Estimated by a model fitted to DFT

[estimated r2SCAN+rVV10] LaGaO3(100) (Pnma) with a ZrSe3(101) (P2_1/m) overlayer: work of separation W_sep = 0.57 J/m2
[estimated r2SCAN+rVV10] AlP(111)A (F-43m) with a Cu2SnTe3(101) (Imm2) overlayer (remark: this method failed a lab check: work of separation): work of separation W_sep = 1.18 J/m2
[estimated r2SCAN+rVV10] Ti3Al(0001) (P6_3/mmc) with a SrNb4O6(001) (P4/mmm) overlayer: work of separation W_sep = 2.14 J/m2
[estimated r2SCAN+rVV10] Ag2O(100) (Pn-3m) with a TiN(100) (Fm-3m) overlayer (remark: this method failed a lab check: work of separation): work of separation W_sep = 2.62 J/m2
[estimated r2SCAN+rVV10] Y2S3(10-1) (P2_1/m) with a Ho(10-11) (P6_3/mmc) overlayer (remark: this method failed a lab check: work of separation): work of separation W_sep = 1.76 J/m2
[estimated r2SCAN+rVV10] P42/mnm ZnF2(100) on Fm-3m NaF(100): work of separation W_sep = 0.57 J/m2
[estimated r2SCAN+rVV10] Ag2F(01-11) (P-3m1) with a MoSi2(101) (I4/mmm) overlayer: work of separation W_sep = 2.07 J/m2
[estimated r2SCAN+rVV10] Hf2Si(001) (I4/mcm) with a Hf(0001) (P6_3/mmc) overlayer: work of separation W_sep = 3.73 J/m2
[estimated r2SCAN+rVV10] K(110) (Im-3m) with a Rh2P(111) (Fm-3m) overlayer: work of separation W_sep = 1.12 J/m2
[estimated r2SCAN+rVV10] Fm-3m Pd(100) on P4/nmm BiOCl(001) (remark: this method failed a lab check: work of separation): work of separation W_sep = 0.78 J/m2
[estimated r2SCAN+rVV10] Pm-3m ScRh3(111) on Fm-3m Co2FeGa(100): work of separation W_sep = 4.31 J/m2
[estimated r2SCAN+rVV10] Nb2B3(010) (Cmcm) with an Ag(100) (Fm-3m) overlayer: work of separation W_sep = 2.7 J/m2
[estimated r2SCAN+rVV10] Sr2SnS4(100) (Ama2) with a DyH2(110) (Fm-3m) overlayer (remark: this method failed a lab check: work of separation): work of separation W_sep = 1 J/m2
[estimated r2SCAN+rVV10] KErTe2(10-14) (R-3m) with a SiC(110) (F-43m) overlayer: work of separation W_sep = 1.23 J/m2
[estimated r2SCAN+rVV10] Cmce Ga(001) on F-43m GaAs(110) (remark: this method failed a lab check: work of separation): work of separation W_sep = 0.92 J/m2
[estimated r2SCAN+rVV10] AgScO2(11-20) (R-3m) with a NbN(10-12) (P-6m2) overlayer (remark: this method failed a lab check: work of separation): work of separation W_sep = 2.77 J/m2